# A fitted model's guesses for known or invented materials (not first-principles results)

With ML-r²SCAN, we obtain for Ca4O3S [Pmn21] a magnetic moment of 0.00 μB/atom.
With ML-r2SCANh, we obtain for PtLiAsS2 [P21] a magnetic moment of 0.00 μB/atom.
Calculations on SnMg4Hf2C4O15 [P312] with ML-r2SCAN+rVV10 yield a magnetic moment of 0.00 μB/atom.
Calculations on W2Al2Lu6O7 [Amm2] with ML-r²SCAN yield a magnetic moment of 0.00 μB/atom.